Sn and Ti on each other's sites in SnTiO4 in Cmmm (charge: 0) was studied in ML-DFT-r2SCAN, where its formation energy of a pair of neighbouring anti-site defects equals -0.10 eV.
Co and Si on each other's sites in U2Co3Si in P63/mmc (charge: 0) was studied in ML-DFT-r2SCAN, where its formation energy of a pair of neighbouring anti-site defects equals 2.07 eV.
Within ML-r2SCAN+rVV10, N and O on each other's sites in triclinic C14H28Pd3N6O20P4 in P-1 (charge: 0) is found to have a formation energy of a pair of neighbouring anti-site defects of 0.79 eV.
N and P on each other's sites in monoclinic Mg4Be6P5N15 in P2_1/m (charge: 0) was studied in ML-DFT-r2SCAN, where its formation energy of a pair of neighbouring anti-site defects equals 9.48 eV.
Within ML-r2SCAN+rVV10, Ir and S on each other's sites in orthorhombic cobalt iridium sulfide (CoIr2S5) in Pmn2_1 (charge: 0) is found to have a formation energy of a pair of neighbouring anti-site defects of 3.86 eV.
Sr and C on each other's sites in orthorhombic Sr4C3O10 in Pbca (charge: 0) was studied in ML-DFT-r2SCAN, where its formation energy of a pair of neighbouring anti-site defects equals 5.54 eV.
Within ML-r2SCAN+rVV10, Zn and Eu on each other's sites in orthorhombic EuZnGeS4 in Fddd (charge: 0) is found to have a formation energy of a pair of neighbouring anti-site defects of 2.29 eV.
Within ML-DFT-r2SCAN, Ba and In on each other's sites in monoclinic barium copper indium phosphide (BaCuInP2) in C2/m (charge: 0) is found to have a formation energy of a pair of neighbouring anti-site defects of 2.37 eV.
Within ML-DFT-r2SCAN, Pd and Ni on each other's sites in NiPd2Zn3 in Cmmm (charge: 0) is found to have a formation energy of a pair of neighbouring anti-site defects of 0.05 eV.
Ga and V on each other's sites in cubic V-Ga compound V3Ga in Pm-3n (charge: 0) was studied in ML-DFT-r2SCAN, where its formation energy of a pair of neighbouring anti-site defects equals 0.71 eV.
Within ML-DFT-r2SCAN, Ga and Pt on each other's sites in orthorhombic Ca-Pt-Ga compound CaPtGa2 in Cmcm (charge: 0) is found to have a formation energy of a pair of neighbouring anti-site defects of 1.16 eV.
Within ML-DFT-r2SCAN, Ca and Cu on each other's sites in triclinic Ca2Cu3Ni4OsO14 in P-1 (charge: 0) is found to have a formation energy of a pair of neighbouring anti-site defects of 1.72 eV.
Pt and Ni on each other's sites in orthorhombic Sc-Ni-Pt compound ScNiPt in Pnma (charge: 0) was studied in ML-DFT-r2SCAN, where its formation energy of a pair of neighbouring anti-site defects equals 0.56 eV.
Mo and Rb on each other's sites in orthorhombic RbMoSbO6 in Imma (charge: 0) was studied in ML-DFT-r2SCAN, where its formation energy of a pair of neighbouring anti-site defects equals 5.95 eV.
Ag and V on each other's sites in cubic silver vanadium selenide (Ag3VSe4) in P-43m (charge: 0) was studied in ML-DFT-r2SCAN, where its formation energy of a pair of neighbouring anti-site defects equals 2.50 eV.
Within ML-DFT-r2SCAN, Zn and Sr on each other's sites in orthorhombic strontium zinc oxide (Sr3Zn2O5) in Immm (charge: 0) is found to have a formation energy of a pair of neighbouring anti-site defects of 2.52 eV.
Within ML-DFT-r2SCAN, Ni and Y on each other's sites in cubic nickel yttrium sulfide (NiYS) in P2_13 (charge: 0) is found to have a formation energy of a pair of neighbouring anti-site defects of 4.99 eV.
Within ML-DFT-r2SCAN, Pd and As on each other's sites in tetragonal lanthanum palladium gold arsenide (La2Pd4AuAs3) in P-4m2 (charge: 0) is found to have a formation energy of a pair of neighbouring anti-site defects of 1.14 eV.
Within ML-DFT-r2SCAN, In and Ti on each other's sites in orthorhombic Ti-In compound Ti3In in Cmcm (charge: 0) is found to have a formation energy of a pair of neighbouring anti-site defects of 1.11 eV.
Ge and Ga on each other's sites in trigonal GaGeS3 in P-31m (charge: 0) was studied in ML-r2SCAN+rVV10, where its formation energy of a pair of neighbouring anti-site defects equals 1.62 eV.
O and Ta on each other's sites in Y5Ta4O in P4/mmm (charge: 0) was studied in ML-DFT-r2SCAN, where its formation energy of a pair of neighbouring anti-site defects equals 2.39 eV.
Al and Fe on each other's sites in D03-ordered Fe3Al (charge: 0) was studied in ML-DFT-r2SCAN, where its formation energy of a pair of neighbouring anti-site defects equals -0.14 eV.
Within ML-DFT-r2SCAN, Hg and Sc on each other's sites in orthorhombic mercury scandium oxide (Hg2Sc2O5) in Pna2_1 (charge: 0) is found to have a formation energy of a pair of neighbouring anti-site defects of 1.26 eV.
Al and La on each other's sites in rhombohedral lanthanum aluminum oxide (LaAlO3) in R-3c (charge: 0) was studied in ML-DFT-r2SCAN, where its formation energy of a pair of neighbouring anti-site defects equals 8.65 eV.
Within ML-DFT-r2SCAN, As and Si on each other's sites in MgAs2Si in P63/mmc (charge: 0) is found to have a formation energy of a pair of neighbouring anti-site defects of 1.43 eV.
Within ML-DFT-r2SCAN, Cu and Ba on each other's sites in monoclinic barium copper indium sulfide (Ba2CuInS4) in P2_1/c (charge: 0) is found to have a formation energy of a pair of neighbouring anti-site defects of 2.38 eV.
Rb and Hg on each other's sites in tetragonal rubidium mercury tin oxide (Rb2HgSnO4) in I-42m (charge: 0) was studied in ML-r2SCAN+rVV10, where its formation energy of a pair of neighbouring anti-site defects equals 1.94 eV.
Ir and Sn on each other's sites in tetragonal La-Ir-Sn compound LaIr2Sn2 in I4/mmm (charge: 0) was studied in ML-DFT-r2SCAN, where its formation energy of a pair of neighbouring anti-site defects equals 2.28 eV.
Within ML-DFT-r2SCAN, Sr and Pb on each other's sites in orthorhombic Sr2B2PbO6 in Ima2 (charge: 0) is found to have a formation energy of a pair of neighbouring anti-site defects of 0.08 eV.
Within ML-DFT-r2SCAN, Ag and Au on each other's sites in monoclinic Pd-Ag-Au compound Pd3Ag2Au6 in C2/m (charge: 0) is found to have a formation energy of a pair of neighbouring anti-site defects of -0.01 eV.
Si and Ba on each other's sites in inverse perovskite Ba3SiO (charge: 0) was studied in ML-r2SCAN+rVV10, where its formation energy of a pair of neighbouring anti-site defects equals 5.52 eV.
Within ML-DFT-r2SCAN, In and Mg on each other's sites in orthorhombic lithium magnesium indium fluoride (Li2MgInF7) in Imma (charge: 0) is found to have a formation energy of a pair of neighbouring anti-site defects of 0.57 eV.